{"formula": "hexagonal PrCd3P3", "sg": "P63/mmc", "case": "substitutional Zr on the Pr site (Zr(Pr))", "xc": "an ML model of the study of a defect (r2SCAN, against HSE06's band edges)", "remark": "further charges may be stable", "mid-gap defect formation energy in the most favourable chemical-potential limit [eV]": 1.0}
{"formula": "hexagonal GaN", "sg": "P63mc", "case": "substitutional Pt on the Ga site (Pt(Ga))", "xc": "an ML model of the study of a defect (r2SCAN, against HSE06's band edges)", "remark": "further charges may be stable", "mid-gap defect formation energy in the most favourable chemical-potential limit [eV]": 7.0}
{"formula": "orthorhombic LiNb3O8", "sg": "Cmcm", "case": "substitutional Ca on the Li site (Ca(Li)), at the allowed chemical potentials that minimize its formation energy", "xc": "ML-r2SCAN with HSE06 band edges", "remark": "further charges may be stable", "formation energy with the Fermi level at midgap [eV]": -1.1}
{"formula": "BaPd2S4", "sg": "P21/m", "case": "F on S's site, in the growth that favours it most", "xc": "ML-r2SCAN with HSE06 band edges", "remark": "further charges may be stable", "formation energy with the Fermi level at midgap [eV]": 1.6}
{"formula": "BiIrSe", "sg": "P213", "case": "F on Se's site, in the growth that favours it most", "xc": "ML-r2SCAN with HSE06 band edges", "remark": "further charges may be stable", "formation energy with the Fermi level at midgap [eV]": 2.0}
{"formula": "tetragonal MgCdSi2P4", "sg": "I-4", "case": "substitutional Ir on the Si site (Ir(Si))", "xc": "an ML model of the study of a defect (r2SCAN, against HSE06's band edges)", "remark": "further charges may be stable", "mid-gap defect formation energy in the most favourable chemical-potential limit [eV]": 3.0}
{"formula": "orthorhombic Ni2Sb2O7", "sg": "Imma", "case": "substitutional Te on the Sb site (Te(Sb)), at the allowed chemical potentials that minimize its formation energy", "xc": "ML-r2SCAN with HSE06 band edges", "remark": "further charges may be stable", "formation energy with the Fermi level at midgap [eV]": 0.3}
{"formula": "tetragonal MgIn2GeN4", "sg": "I-42m", "case": "substitutional Al on the Ge site (Al(Ge))", "xc": "an ML model of the study of a defect (r2SCAN, against HSE06's band edges)", "remark": "further charges may be stable", "mid-gap defect formation energy in the most favourable chemical-potential limit [eV]": 1.3}
{"formula": "orthorhombic Ca2MgBiSb", "sg": "Cmc21", "case": "Ca monovacancy (V(Ca)), at the allowed chemical potentials that minimize its formation energy", "xc": "ML-r2SCAN+rVV10 with HSE06 band edges", "remark": "further charges may be stable", "formation energy with the Fermi level at midgap [eV]": 1.0}
{"formula": "C6I6", "sg": "P21/c", "case": "Se on I's site, in the growth that favours it most", "xc": "ML-r2SCAN+rVV10 with HSE06 band edges", "remark": "further charges may be stable", "formation energy with the Fermi level at midgap [eV]": 0.8}
{"formula": "orthorhombic CaGeSe2", "sg": "Pmc21", "case": "Ge self-interstitial (Ge(i)), at the allowed chemical potentials that minimize its formation energy", "xc": "ML-r2SCAN+rVV10 with HSE06 band edges", "remark": "further charges may be stable", "formation energy with the Fermi level at midgap [eV]": 1.7}